Estimates for ideal, clean interfaces

RuO2(101) [P4_2/mnm] on a LiTl(100) [Pm-3m] substrate by ML-r2SCAN+rVV10 -> separation work 2.56 J/m²
Hf2S(0001) [P6_3/mmc] on a Ba2ZnBi2(110) [Ibam] substrate by ML-r2SCAN+rVV10 (remark: this method failed a lab check: work of separation) -> separation work 1.41 J/m²
TbZn(100) [Pm-3m] on a NaMgF3(010) [Pnma] substrate by ML-r2SCAN+rVV10 (remark: this method failed a lab check: work of separation) -> separation work 0.94 J/m²
TaN(10-10) [P-62m] on a SrO2(001) [I4/mmm] substrate by ML-r2SCAN+rVV10 (remark: this method failed a lab check: work of separation) -> separation work 4.69 J/m²
HfMo2(110) [Fd-3m] on a RuO2(100) [P4_2/mnm] substrate by ML-r2SCAN+rVV10 -> separation work 5.62 J/m²
P63/mmc V2GaC(0001) on I-42d CuAlS2(110) by ML-r2SCAN+rVV10 (remark: this method failed a lab check: work of separation) -> separation work 2.7 J/m²
Fm-3m Ag(111) on Cmcm YGe3(021) by ML-r2SCAN+rVV10 -> separation work 1.71 J/m²
P-62m Pd2Ge(11-21) on R-3m CuRhO2(10-14) by ML-r2SCAN+rVV10 (remark: this method failed a lab check: work of separation) -> separation work 1.86 J/m²
Pm-3m LiTl(111) on Fm-3m TbN(100) by ML-r2SCAN+rVV10 (remark: this method failed a lab check: work of separation) -> separation work 1.11 J/m²
SrS(100) [Fm-3m] on a MnF2(100) [P4_2/mnm] substrate by ML-r2SCAN+rVV10 -> separation work 0.67 J/m²
SrV2O6(100) [Pnma] on a CdZnTe2(100) [P-4m2] [zincblende (110)] substrate by ML-r2SCAN+rVV10 -> separation work 0.22 J/m²
NdS(100) [Fm-3m] on a Cr3C2(100) [Pnma] substrate by ML-r2SCAN+rVV10 -> separation work 2.34 J/m²
PdCu3(111) [Pm-3m] on a ScAlN2(100) [Pmc2_1] [wurtzite (11-20)] substrate by ML-r2SCAN+rVV10 (remark: this method failed a lab check: work of separation) -> separation work 1.95 J/m²
Cu6Sn5(001) [C2/c] on a Ca3Ti2O7(100) [Cmc2_1] substrate by ML-r2SCAN+rVV10 (remark: this method failed a lab check: work of separation) -> separation work 0.87 J/m²
Bi2Ru2O7(110) [Fd-3m] on a Cr2AlC(0001) [P6_3/mmc] substrate by ML-r2SCAN+rVV10 -> separation work 3.8 J/m²
YIr2(111) [Fd-3m] on a Mo(110) [Im-3m] substrate by ML-r2SCAN+rVV10 -> separation work 4.15 J/m²
Ni3Si(110) [Pm-3m] on a HfO2(100) [Pca2_1] substrate by ML-r2SCAN+rVV10 (remark: this method failed a lab check: work of separation) -> separation work 1.91 J/m²
Fm-3m CoSi2(110) on P21 Te2O5(001) by ML-r2SCAN+rVV10 (remark: this method failed a lab check: work of separation) -> separation work 1.58 J/m²
Hf5Si3(10-10) [P6_3/mcm] on a ZrGeTe4(010) [Cmc2_1] substrate by ML-r2SCAN+rVV10 (remark: this method failed a lab check: work of separation) -> separation work 1.85 J/m²
Ti(0001) deposited on Sr-terminated cubic perovskite-structured SrVO3(001) by ML-r2SCAN+rVV10 (remark: this method has passed no lab check, and failed one on pairs that react) -> ideal work of separation (W_sep) 1.77 J/m²
Co(111) [Fm-3m] on a NiSi2(111) [Fm-3m] substrate by ML-r2SCAN+rVV10 -> separation work 3.47 J/m²
TiAl(101) deposited on Y-terminated aluminium diboride-structured YB2(0001) by ML-r2SCAN+rVV10 (remark: this method has passed no lab check, and failed one on pairs that react) -> ideal work of separation (W_sep) 2.6 J/m²
P6/mmm YGa2(11-20) on Pm-3m LaCd(110) by ML-r2SCAN+rVV10 -> separation work 2.08 J/m²
Zn2PN3(100) [Cmc2_1] on a TeO3(01-12) [R-3c] substrate by ML-r2SCAN+rVV10 -> separation work 2.45 J/m²